Calculated results with some random noise added

monoclinic ZrO2, La_Zr–Si_Zr pair
functional: approximate HSE
pairing energy (neutral pair from neutral constituents, energy cost of separating the pair): 1.07 eV

ZrHfO4 (#7), C_O–Ta_Hf pair, compositionally ordered alloy
functional: approximate HSE
pairing energy (neutral pair from neutral constituents, energy cost of separating the pair): 2.56 eV

hcp Ru (#194), molybdenum–vacancy pair moving on the ruthenium sublattice
functional: approximate r²SCAN
migration barrier for 3D percolation: 1.71 eV

4H-SiC, P_C–Ti_Si pair
functional: approximate HSE
pairing energy (neutral pair from neutral constituents, energy cost of separating the pair): 0.94 eV